ML-HSE06 + SOC predicts that the In0.5Al0.3125Ga0.1875As/Al0.4375Ga0.5625As0.0625Sb0.9375 heterojunction, (001) orientation, at the in-plane lattice constant of InP (remark: this method failed a lab check) has a valence band lineup (In0.5Al0.3125Ga0.1875As measured from Al0.4375Ga0.5625As0.0625Sb0.9375) of -0.8 eV.
ML-HSE06 + SOC predicts that the In0.8125Ga0.1875As0.5625P0.4375/GaP0.6875As0.3125 heterojunction, (001) orientation, at the in-plane lattice constant of In0.1875Ga0.8125P (remark: this method failed a lab check) has a valence band lineup (In0.8125Ga0.1875As0.5625P0.4375 measured from GaAs0.3125P0.6875) of 0.5 eV.
ML-HSE06 + SOC predicts that the InAs/GaAs heterojunction, (001) orientation, at the in-plane lattice constant of GaSb (remark: this method failed a lab check) has a valence band lineup (InAs measured from GaAs) of -0.3 eV.
ML-HSE06 + SOC predicts that Zn0.75Mg0.25Se/In0.125Al0.875As on ZnSe(001) (remark: this method failed a lab check) has a valence band lineup (Zn0.75Mg0.25Se measured from In0.125Al0.875As) of -0.8 eV.
ML-HSE06 + SOC predicts that CdS0.3125Se0.4375Te0.25/GaSb on GaSb(110) (remark: this method failed a lab check) has a valence band lineup (CdS0.3125Se0.4375Te0.25 measured from GaSb) of -1.3 eV.
ML-HSE06 + SOC gives GaAs/Zn0.3125Mg0.6875S0.8125Te0.1875 on AlAs(110) (remark: this method failed a lab check) a valence band lineup (GaAs measured from Zn0.3125Mg0.6875S0.8125Te0.1875) of 1.4 eV.
ML-HSE06 + SOC predicts that the Al0.5625In0.4375As/Al0.4375Ga0.5625As0.5625Sb0.4375 heterojunction, (001) orientation, at the in-plane lattice constant of InP (remark: this method failed a lab check) has a valence band lineup (In0.4375Al0.5625As measured from Al0.4375Ga0.5625As0.5625Sb0.4375) of -0.5 eV.
ML-HSE06 + SOC gives the GaSb0.75As0.25/In0.1875Al0.25Ga0.5625As0.3125Sb0.6875 heterojunction, (110) orientation, at the in-plane lattice constant of GaAs (remark: this method failed a lab check) a valence band lineup (GaAs0.25Sb0.75 measured from In0.1875Al0.25Ga0.5625As0.3125Sb0.6875) of 0.1 eV.
ML-HSE06 + SOC gives the In0.5625Al0.4375As0.875P0.125/In0.25Ga0.75As0.125P0.875 heterojunction, (001) orientation, at the in-plane lattice constant of In0.625Ga0.375As (remark: this method failed a lab check) a valence band lineup (In0.5625Al0.4375As0.875P0.125 measured from In0.25Ga0.75As0.125P0.875) of -0.2 eV.
ML-HSE06 + SOC gives GaAs0.4375Sb0.5625/InAs0.3125P0.6875 on GaAs(110) (remark: this method failed a lab check) a valence band lineup (GaAs0.4375Sb0.5625 measured from InAs0.3125P0.6875) of 0.7 eV.
ML-HSE06 + SOC gives the Ga0.875In0.125N/Ga0.875Al0.125N heterojunction, (0001) orientation, at the in-plane lattice constant of In0.125Ga0.875N (remark: this method failed a lab check) a valence band lineup (In0.125Ga0.875N measured from Al0.125Ga0.875N) of 0.1 eV.
ML-HSE06 + SOC gives the Ga0.6875Al0.3125N/In0.25Al0.4375Ga0.3125N heterojunction, (0001) orientation, at the in-plane lattice constant of In0.0625Ga0.9375N (remark: this method failed a lab check) a valence band lineup (Al0.3125Ga0.6875N measured from In0.25Al0.4375Ga0.3125N) of -0.1 eV.
ML-HSE06 + SOC predicts that the In0.6875Ga0.3125As0.75P0.25/Al0.75In0.25As heterojunction, (001) orientation, at the in-plane lattice constant of MgS0.6875Se0.3125 (remark: this method failed a lab check) has a valence band lineup (In0.6875Ga0.3125As0.75P0.25 measured from In0.25Al0.75As) of 0.4 eV.
ML-HSE06 + SOC gives the GaSb0.625As0.375/In0.8125Al0.1875As0.75P0.25 heterojunction, (001) orientation, at the in-plane lattice constant of GaSb (remark: this method failed a lab check) a valence band lineup (GaAs0.375Sb0.625 measured from In0.8125Al0.1875As0.75P0.25) of 0.6 eV.
ML-HSE06 + SOC gives the Cd0.75Hg0.25Se/CdTe0.1875Se0.8125 heterojunction, (001) orientation, at the in-plane lattice constant of CdTe (remark: this method failed a lab check) a valence band lineup (Hg0.25Cd0.75Se measured from CdSe0.8125Te0.1875) of 0.0 eV.
ML-HSE06 + SOC predicts that the Ga0.75In0.25Sb/In0.1875Ga0.8125As0.4375Sb0.5625 heterojunction, (001) orientation, at the in-plane lattice constant of GaSb (remark: this method failed a lab check) has a valence band lineup (In0.25Ga0.75Sb measured from In0.1875Ga0.8125As0.4375Sb0.5625) of 0.2 eV.
ML-HSE06 + SOC predicts that the MgTe0.375Se0.625/In0.25Al0.75As0.3125Sb0.6875 heterojunction, (001) orientation, at the in-plane lattice constant of GaSb (remark: this method failed a lab check) has a valence band lineup (MgSe0.625Te0.375 measured from In0.25Al0.75As0.3125Sb0.6875) of -1.4 eV.
ML-HSE06 + SOC gives GaN/In0.125Al0.125Ga0.75N on AlN(0001) (remark: this method failed a lab check) a valence band lineup (GaN measured from In0.125Al0.125Ga0.75N) of -0.1 eV.
ML-HSE06 + SOC predicts that the Ga0.8125Al0.1875As/In0.3125Al0.0625Ga0.625P heterojunction, (110) orientation, at the in-plane lattice constant of Ge (remark: this method failed a lab check) has a valence band lineup (Al0.1875Ga0.8125As measured from In0.3125Al0.0625Ga0.625P) of 0.4 eV.
ML-HSE06 + SOC predicts that the ZnO/Ga0.8125In0.1875N heterojunction, (0001) orientation, at the in-plane lattice constant of ZnO (remark: this method failed a lab check) has a valence band lineup (ZnO measured from In0.1875Ga0.8125N) of -0.1 eV.
ML-HSE06 + SOC predicts that InAs/In0.875Ga0.125P on In0.3125Ga0.6875As(001) (remark: this method failed a lab check) has a valence band lineup (InAs measured from In0.875Ga0.125P) of 0.7 eV.
ML-HSE06 + SOC predicts that the InP0.3125As0.6875/In0.5625Al0.4375As0.4375P0.5625 heterojunction, (001) orientation, at the in-plane lattice constant of In0.375Al0.625Sb (remark: this method failed a lab check) has a valence band lineup (InAs0.6875P0.3125 measured from In0.5625Al0.4375As0.4375P0.5625) of 0.1 eV.
ML-HSE06 + SOC predicts that the Sn0.09375Si0.90625/In0.125Al0.375Ga0.5As heterojunction, (110) orientation, at the in-plane lattice constant of GaAs (remark: this method failed a lab check) has a valence band lineup (Si0.90625Sn0.09375 measured from In0.125Al0.375Ga0.5As) of 0.2 eV.
ML-HSE06 + SOC predicts that the Ge/Si0.25Ge0.6875Sn0.0625 heterojunction, (110) orientation, at the in-plane lattice constant of Ge (remark: this method failed a lab check) has a valence band lineup (Ge measured from Si0.25Ge0.6875Sn0.0625) of 0.1 eV.
ML-HSE06 + SOC gives the Ga0.5625Al0.4375Sb/In0.4375Ga0.5625As0.9375P0.0625 heterojunction, (001) orientation, at the in-plane lattice constant of AlAs0.625P0.375 (remark: this method failed a lab check) a valence band lineup (Al0.4375Ga0.5625Sb measured from In0.4375Ga0.5625As0.9375P0.0625) of 0.9 eV.
ML-HSE06 + SOC gives the In0.875Ga0.125As0.625P0.375/In0.875Ga0.125As0.4375P0.5625 heterojunction, (001) orientation, at the in-plane lattice constant of AlAs0.5Sb0.5 (remark: this method failed a lab check) a valence band lineup (In0.875Ga0.125As0.625P0.375 measured from In0.875Ga0.125As0.4375P0.5625) of 0.1 eV.
ML-HSE06 + SOC gives Al0.875Ga0.125As/Si0.21875Ge0.6875Sn0.09375 on Ge(110) (remark: this method failed a lab check) a valence band lineup (Al0.875Ga0.125As measured from Si0.21875Ge0.6875Sn0.09375) of -1.2 eV.
ML-HSE06 + SOC predicts that the AlP/InP0.6875As0.3125 heterojunction, (001) orientation, at the in-plane lattice constant of GaAs (remark: this method failed a lab check) has a valence band lineup (AlP measured from InAs0.3125P0.6875) of -0.8 eV.
ML-HSE06 + SOC gives In0.875Al0.125P/In0.25Ga0.75As on InP(001) (remark: this method failed a lab check) a valence band lineup (In0.875Al0.125P measured from In0.25Ga0.75As) of -0.6 eV.
ML-HSE06 + SOC predicts that In0.0625Al0.3125Ga0.625N/Al0.5Ga0.5N on Al0.625Ga0.375N(0001) (remark: this method failed a lab check) has a valence band lineup (In0.0625Al0.3125Ga0.625N measured from Al0.5Ga0.5N) of 0.3 eV.
ML-HSE06 + SOC gives the Ga0.4375In0.5625As/In0.25Al0.6875Ga0.0625As0.5625Sb0.4375 heterojunction, (001) orientation, at the in-plane lattice constant of GaSb (remark: this method failed a lab check) a valence band lineup (In0.5625Ga0.4375As measured from In0.25Al0.6875Ga0.0625As0.5625Sb0.4375) of 0.1 eV.
ML-HSE06 + SOC gives the Ga0.0625In0.9375As/In0.75Al0.0625Ga0.1875As heterojunction, (001) orientation, at the in-plane lattice constant of GaSb (remark: this method failed a lab check) a valence band lineup (In0.9375Ga0.0625As measured from In0.75Al0.0625Ga0.1875As) of 0.0 eV.